rhodium(001)/Zr-terminated zirconium diboride (0001) (aluminium diboride type) interface | ML-r2SCAN+rVV10 (remark: this method failed a lab check) | work of separation: 6.07 J/m²
Sb(0001) on PdSi(011) (MnP structure) | ML-r2SCAN+rVV10 (remark: this method failed a lab check) | work of separation: 0.92 J/m²
beryllium(0001)/carbon(110) (diamond structure) interface | ML-r2SCAN+rVV10 (remark: this method failed a lab check) | work of separation: 4.06 J/m²
Rh(001) on YAlO3(001) (orthorhombic perovskite structure) | ML-r2SCAN+rVV10 (remark: this method failed a lab check) | work of separation: 1.85 J/m²
Ta(110) on Ta3N5(110) (pseudobrookite structure) | ML-r2SCAN+rVV10 (remark: this method failed a lab check) | work of separation: 3.03 J/m²
Cr(110) on CoSi2(110) (fluorite structure) | ML-r2SCAN+rVV10 (remark: this method failed a lab check) | work of separation: 4.38 J/m²
Ag(111) on Sr-ended SrSnO3(010) (orthorhombic perovskite structure) | ML-r2SCAN+rVV10 (remark: this method failed a lab check) | work of separation: 0.69 J/m²
iridium(111)/Al-terminated Ta₂AlC(0001) (211 MAX type) interface | ML-r2SCAN+rVV10 (remark: this method failed a lab check) | work of separation: 5.11 J/m²
vanadium(110)/beryllium aluminate (100) (olivine type) interface | ML-r2SCAN+rVV10 (remark: this method failed a lab check) | work of separation: 2.24 J/m²
Sn(100) on HfSiO4(100) (zircon structure) | ML-r2SCAN+rVV10 (remark: this method failed a lab check) | work of separation: 0.53 J/m²
indium(101)/lithium niobate (112̄0) (lithium niobate type) interface | ML-r2SCAN+rVV10 (remark: this method failed a lab check) | work of separation: 0.46 J/m²
cadmium(0001)/tungsten trioxide (010) (monoclinic tungsten trioxide type) interface | ML-r2SCAN+rVV10 (remark: this method failed a lab check) | work of separation: 0.58 J/m²